# Values estimated by a neural network for possibly hypothetical materials (not calculations)

ML-DFT-HSE06 run on Cu2O7PV in Cm finished: sub-gap reflectivity R = 0.099
ML-DFT-r2SCAN run on CaTiO3 (calcium titanium oxide) in C2/c finished: sub-gap reflectivity R = 0.108
ML-DFT-HSE06 run on manganese zinc mercury oxide Mn3Zn2Hg4O12 in P4/nnc finished: sub-gap reflectivity R = 0.180
ML-DFT-r2SCAN run on Ag2NaOSe3V in P1 finished: sub-gap reflectivity R = 0.202
ML-DFT-HSE06 run on thallium sodium tantalum sulfide TlNa2TaS4 in Ama2 finished: sub-gap reflectivity R = 0.126
ML-DFT-HSE06 run on Na2IrF6 in C2/m finished: sub-gap reflectivity R = 0.0395
ML-r²SCAN and r²SCAN+rVV10 run on BiF3In2O3 in Pbcm finished: sub-gap reflectivity R = 0.102
ML-r²SCAN and r²SCAN+rVV10 run on Sb2OS2 in C2/m finished: sub-gap reflectivity R = 0.232
ML-DFT-r2SCAN run on KLaNaO5Ta in P4/nmm finished: sub-gap reflectivity R = 0.082
ML-DFT-HSE06 run on strontium silver sulfide SrAg2S2 in P-3m1 finished: sub-gap reflectivity R = 0.169
ML-r²SCAN and r²SCAN+rVV10 run on H2Se3SnTh in Ibam finished: sub-gap reflectivity R = 0.257
ML-DFT-HSE06 run on Ca6FNSi2 in I212121 finished: sub-gap reflectivity R = 0.287
ML-r²SCAN+U and HSE06 run on MnGePbO6 in P42nm finished: sub-gap reflectivity R = 0.171
ML-r²SCAN and HSE06 run on Y3BO6 in R-3 finished: sub-gap reflectivity R = 0.088
ML-DFT-HSE06 run on HgS4Te in P21/c finished: sub-gap reflectivity R = 0.217
ML-DFT-HSE06 run on strontium copper chloride SrCu2Cl6 in P-3m1 finished: sub-gap reflectivity R = 0.088